Estimated by a model fitted to DFT

ML-estimated HSE06 run on rock-salt MgO, complex of an arsenic atom occupying a magnesium site and a H_i interstitial finished: binding energy in the neutral charge state = 3.21 eV
estimated HSE06 run on wurtzite GaN, Cl on N's site next to Ge on Ga's site finished: binding energy (positive if they attract) (Cl_N(0) + Ge_Ga(+1) → Cl_N–Ge_Ga(+1)) = 0.55 eV
ML-predicted HSE06 run on β-Si3N4, Re_Si-Li_i complex finished: binding energy for Re_Si(0) + Li_i(+1) → Re_Si–Li_i(+1) = 0.36 eV
surrogate HSE06 run on 4H-SiC, V_Si-Fe_i complex finished: binding energy (positive if they attract) (v_Si(0) + Fe_i(+1) → v_Si–Fe_i(+1)) = 3.16 eV
estimated HSE06 run on monoclinic HfO2, La in place of one Hf atom beside a F atom occupying an O site finished: binding energy for F_O(+1) + La_Hf(-1) → F_O–La_Hf(0) = 0.56 eV
ML-HSE06 run on wurtzite ZnO, tin atom occupying a zinc site next to zirconium in place of one zinc atom finished: binding energy (positive if they attract) (between neutral defects) = 0 eV
estimated HSE06 run on cubic Sc2O3 [Ia-3], As at a Sc site next to Fe on the Sc site finished: charge-conserving binding energy for As_Sc(0) + Fe_Sc(0) → As_Sc–Fe_Sc(0) = 0.34 eV
ML-estimated HSE06 run on wurtzite AlN, Cl_i interstitial next to an extra, interstitial chromium atom finished: complex binding energy for total charge +1 = 1.09 eV
estimated HSE06 run on low quartz (SiO2), single C atom replacing O and Na at a site normally held by Si side by side finished: binding energy (positive if they attract) (C_O(0) + Na_Si(-3) → C_O–Na_Si(-3)) = 0.22 eV
surrogate HSE06 run on hafnon (HfSiO4), substitutional Mg on the Hf sublattice next to a missing Si atom finished: E_B (neutral) = 1.5 eV
ML-estimated HSE06 run on β-Ga2O3 [C2/m], As substituting for O immediately neighbouring a single Mg atom replacing Ga finished: Fermi-level-dependent binding energy at the host's own trapped hole's level = 1.86 eV
estimated HSE06 run on cubic BAs, complex of Cd occupying one B site and the Na_B substitutional defect at nearest-neighbour separation finished: binding energy (positive if they attract) (Cd_B(-1) + Na_B(-1) → Cd_B–Na_B(-2)) = 0.03 eV
ML-estimated HSE06 run on c-Si, substitutional O on the Si site immediately neighbouring one Cu atom in an interstitial position finished: binding energy (positive if they attract) (O_Si(0) + Cu_i(0) → O_Si–Cu_i(0)) = 1.51 eV
estimated HSE06 run on hexagonal La2O3, nearest-neighbour pair of Al on the La sublattice and interstitial Li finished: fixed-charge binding energy for Al_La(-1) + Li_i(0) → Al_La–Li_i(-1) = 0.63 eV
ML-predicted HSE06 run on α-Al2O3, Hf on Al's site next to Li on Al's site finished: charge-conserving binding energy for Hf_Al(+1) + Li_Al(-2) → Hf_Al–Li_Al(-1) = 1.34 eV
ML-predicted HSE06 run on crystalline InGaZnO4, with Ga and Zn ordered in rows, F on O's site next to Y on Zn's site finished: binding energy (positive if they attract) (F_O(+1) + Y_Zn(+1) → F_O–Y_Zn(+2)) = -0.27 eV
estimated HSE06 run on bulk 2H-WSe2, complex of the As_Se substitutional defect and the Sn_W substitutional defect at nearest-neighbour separation finished: equilibrium binding energy at the conduction band's bottom = -1.05 eV
surrogate HSE06 run on Si2N2O [Cmc21], complex of fluorine substituting for oxygen and zinc substituting for silicon finished: E_B (neutral) = 5.52 eV
estimated HSE06 run on rhombohedral perovskite LaAlO3, Mg in place of one La atom paired with Si substituting for O finished: binding energy with the Fermi level at the valence band's top = 1.71 eV
ML-predicted HSE06 run on cubic diamond (C), interstitial Ni next to interstitial O finished: complex binding energy for total charge -1 = 2.34 eV
ML-HSE06 run on diamond-cubic Ge [Fd-3m], Cr_i-Mn_i pair finished: pair binding energy for a Fermi level at the conduction band's bottom = 0.93 eV
ML-predicted HSE06 run on bixbyite Y2O3, Ge_Y-Zn_Y pair finished: binding energy of the complex formed via Ge_Y(+1) + Zn_Y(+1) → Ge_Y–Zn_Y(+2) = 0.65 eV
ML-predicted HSE06 run on zinc-blende InP, first-neighbour pair formed by one P atom in an interstitial position and the Sr_In substitutional defect finished: binding energy for Sr_In(-1) + P_i(+3) → Sr_In–P_i(+2) = 1.5 eV
ML-HSE06 run on 2H-WS2 [P63/mmc], Co_i defect and one Cl atom in place of a host S atom on neighbouring sites finished: equilibrium binding energy at the conduction band's bottom = 0.33 eV